Rough figures, taken from calculations and perturbed at random.

With approximate HSE06, the metastable (1-/2-) double acceptor level below the conduction band for Lu on Hf's site next to Sn on Hf's site in monoclinic HfO2 (P21/c) is about 1.07 eV.
The approximate r2SCAN value of the migration barrier E_m in the [0 1 0] direction for Cl migration by the vacancy mechanism in Ga2O3 (C2/m, β-phase, on O's site, paired with a vacancy of O, charge +3) (remark: The guest and the vacancy have formal charges of one sign, so they may repel, and be kept together only by the definition) is about 1.72 eV.
Entry for PbHfO3/BiInO3 on BiInO3(001) (remark: this method failed a lab check: barrier for electrons): approximate dielectric-dependent hybrid+SOC conduction band lineup (BiInO3 measured from PbHfO3) = about -0.15 eV.
Applied to Cs2Se3(010) (Cmc21) on PbTiO3(100) (P4mm), approximate r²SCAN+rVV10 gives the interfacial work of separation as 1.1 J m⁻².
With exchange and correlation described by approximate HSE06+SOC, the conduction band lineup (In0.125Al0.5Ga0.375N measured from AlN) for AlN/In0.125Al0.5Ga0.375N on a (0001) AlN substrate is -1.43 eV.
The approximate HSE06 data give the (1-/3-) transition level above the valence band for the B_N–Mg_B center in hexagonal BN (remark: B_N–Mg_B(-3) has rearranged away from the named sites; B_N–Mg_B(-3) may not be converged) as 5.19 eV.
Question: For the Mg_Ti–Nb_Ti center in anatase O2Ti (remark: the host may rearrange around Mg_Ti–Nb_Ti(+1)), what is the (1+/1-) transition level below the conduction band in approximate HSE06? Answer: about 2.2 eV.
Question: For GaSb(100) (F-43m) on PtAs2(100) (Pa-3), what is the valence band lineup (GaSb measured from PtAs2) in approximate r²SCAN+rVV10 with HSE06 band edges? Answer: 0.07 eV.
With approximate HSE06, the pairing energy (neutral pair from neutral constituents, energy cost of separating the pair) for the N_O–Na_Mg center in MgO (Fm-3m) is 0.6 eV.
The predicted (0/1-) acceptor level above the valence band for the Si_Al–V_Al center in wurtzite AlN, using approximate HSE06, is 2.0 eV.
Evaluating the unrelaxed W_sep for a crystalline Hf3TaC4 gate on a-ZrO2 (remark: a learned potential made the glass) with approximate r2SCAN gives 1.83 J m⁻².
For a system consisting of the F_O–V_O center in zircon-type O4SiZr, the approximate PBE0 (3+/1+) transition level above the valence band is 3.37 eV.
As for an interstitial Cu atom at the Si0.75Ge0.25-on-Si(001) interface (incorporated dose: 1.69x10^14 at/cm2) (remark: the alloy is an ordered stand-in), the segregation energy from bulk Si with approximate HSE06 comes out at about -0.08 eV.
For the Si/amorphous Ti0.50Si0.50 interface (sample 7) with Sb in place of Si at site 2 of layer 2 (neighboring atoms: 1 Ti and 4 Si), the segregation energy E_seg from the bulk expected from approximate HSE06 (VASP, unrelaxed, k points: 2, spin orbit: False) is about -0.84 eV.
Modelling substitutional Fe on the Al, Ga or In site at the In0.5Al0.5P/In0.5Ga0.5P(001) heterointerface (incorporated dose: 1.55x10^14 at/cm2) with approximate r2SCAN, one finds that the band offset shift (In0.5Al0.5P − In0.5Ga0.5P) is 0.00 eV.
For the migration barrier ΔE_m in all three dimensions (upper limit) for beryllium hopping between interstitial positions in orthorhombic N2OSi2 (q=+2), the approximate r2SCAN value is about 3.6 eV.
At the approximate HSE06 level, the three-dimensional migration energy for carbon hopping between interstitial positions in tetragonal O3SrTi (q=+4) is about 2.07 eV.
Density functional theory with approximate HSE06 puts the pairing energy (neutral pair from neutral constituents, energy cost of separating the pair) for the C_Ga–S_N center in α-GaN (remark: the host may rearrange around C_Ga–S_N(0)) at 1.14 eV.
